Estimated by a model fitted to DFT

Within surrogate r²SCAN+rVV10, molybdenum monocarbide (10-10)/CaTi2O4 (010) is found to have a work of separation of 2.68 J/m^2. titanium monoselenide (10-10)/silver indium selenide (101) was studied in surrogate r²SCAN+rVV10 (remark: this method failed a lab check: work of separation), where its work of separation equals 0.83 J/m^2. Ti5Se4 (110)/potassium (110) was studied in surrogate r²SCAN+rVV10, where its work of separation equals 0.55 J/m^2. Within surrogate r²SCAN+rVV10, discandium carbide (0001)/SmRh (111) is found to have a work of separation of 2.83 J/m^2. Pt3Ge (101)/HgCdO2 (100) was studied in surrogate r²SCAN+rVV10 (remark: this method failed a lab check: work of separation), where its work of separation equals 1.33 J/m^2. P63/mmc ZrNi3(10-10) on I4/m Nb5Se4(100) was studied in surrogate r²SCAN+rVV10, where its work of separation equals 1.62 J/m^2. dititanium nitride (110)/Ta5B6 (010) was studied in surrogate r²SCAN+rVV10, where its work of separation equals 4.97 J/m^2. P63/mmc Ho(10-10) on I41md NbAs(001) was studied in surrogate r²SCAN+rVV10, where its work of separation equals 3.63 J/m^2. Within surrogate r²SCAN+rVV10, rhodium (111)/LaZn (110) is found to have a work of separation of 3.91 J/m^2. Within surrogate r²SCAN+rVV10, PaAs2 (001)/hafnium tritelluride (001) is found to have a work of separation of 0.71 J/m^2. Within surrogate r²SCAN+rVV10, rhodium silicide (100)/lithium zinc nitride (100) (remark: this method failed a lab check: work of separation) is found to have a work of separation of 1.85 J/m^2. Co2MnGa (100)/cesium (110) was studied in surrogate r²SCAN+rVV10, where its work of separation equals 1.01 J/m^2. Within surrogate r²SCAN+rVV10, tin telluride (110)/barium bismuthate (010) is found to have a work of separation of 0.92 J/m^2. the lanthanum aluminate (10−14)/rhodium (001) interface was studied in surrogate r²SCAN+rVV10 (remark: this method failed a lab check: a work of adhesion's change between two substrates), where its work of separation equals 1.71 J/m^2. thorium monotelluride (110)/Zr3Si (100) was studied in surrogate r²SCAN+rVV10, where its work of separation equals 2.44 J/m^2. Within surrogate r²SCAN+rVV10, Pm-3m NiAl(110) on P6/mmm YGa2(0001) is found to have a work of separation of 2.69 J/m^2.